Properties predicted by machine learning for possibly hypothetical materials (not calculations)

ML-r2SCAN+rVV10 with HSE06 band edges run on Au (111)–rhombohedral perovskite-type LaAlO₃ (101̄4) interface finished: electron barrier height = 2.15 eV
ML-r2SCAN+rVV10 with HSE06 band edges run on Ta (110)–Si₃N₄ (101̄0) (α-silicon nitride type) interface finished: electron barrier height = 3.43 eV
ML-r2SCAN+rVV10 with HSE06 band edges run on Hf(0001) on MgWO4(010) (wolframite structure) finished: electron barrier height = 0.50 eV
ML-r2SCAN+rVV10 with HSE06 band edges run on CuZn(110) on ZrO2(001) (tetragonal zirconia structure) finished: electron barrier height = 1.11 eV
ML-r2SCAN+rVV10 with HSE06 band edges run on Ce (001)–monoclinic tungsten trioxide-type WO₃ (1̄01) interface finished: electron barrier height = -0.07 eV
ML-r2SCAN+rVV10 with HSE06 band edges run on CuPd (110)–fluorite-type PbF₂ (110) interface finished: electron barrier height = 2.74 eV
ML-r2SCAN+rVV10 with HSE06 band edges run on Ga(010) on AlF3(01−12) (rhombohedral trifluoride structure) finished: electron barrier height = 2.35 eV
ML-r2SCAN+rVV10 with HSE06 band edges run on TiN(001) on MgCO3(10−14) (calcite structure) finished: electron barrier height = 1.39 eV
ML-r2SCAN+rVV10 with HSE06 band edges run on Tl (0001)–γ-LiAlO2-type LiAlO₂ (100) interface finished: electron barrier height = 2.02 eV
ML-r2SCAN+rVV10 with HSE06 band edges run on Ir (111)–rhombohedral trifluoride-type AlF₃ (011̄2) interface finished: electron barrier height = 2.41 eV
ML-r2SCAN+rVV10 with HSE06 band edges run on Pd (111)–ZrO2-terminated cubic perovskite-type BaZrO₃ (001) interface finished: electron barrier height = 2.37 eV
ML-r2SCAN+rVV10 with HSE06 band edges run on Cu₃Au (111)–X2 oxyorthosilicate-type Y₂SiO₅ (1̄11) interface finished: electron barrier height = 3.21 eV
ML-r2SCAN+rVV10 with HSE06 band edges run on Tl (0001)–rock salt-type KBr (001) interface finished: electron barrier height = 2.12 eV
ML-r2SCAN+rVV10 with HSE06 band edges run on Cr (110)–matlockite-type LaOCl (001) interface finished: electron barrier height = 1.39 eV
ML-r2SCAN+rVV10 with HSE06 band edges run on Ta (110)–rock salt-type BaO (110) interface finished: electron barrier height = -0.17 eV
ML-r2SCAN+rVV10 with HSE06 band edges run on W(110) on LaInO3(100) (orthorhombic perovskite structure) finished: electron barrier height = 0.82 eV